Calculated results with some random noise added

- ordered Hf0.5Zr0.5O2 [Pc], (Ti_{Hf} + C_{O}) complex, long-range-ordered alloy: approximate HSE06 (remark: some electrons of C_O–Ti_Hf(-3) may be the host's own) binding energy (positive if they attract) (C_O(-2) + Ti_Hf(-1) → C_O–Ti_Hf(-3)) -0.29 eV
- m-HfO2, (C_{O} + C_{O}) complex: approximate HSE06 (remark: a level of C_O–C_O may be missing) transition level above valence band (-2/-4) 4.73 eV
- 4H-SiC [P6_3mc], (Sc_{Si} + O_{C}) complex: approximate HSE06 transition level below conduction band (0/-1) 0.33 eV
- monoclinic ZrO2, (Y_{Zr} + N_{O}) complex: approximate HSE06 binding energy (positive if they attract) (N_O(+4) + Y_Zr(-1) → N_O–Y_Zr(+3)) 1.12 eV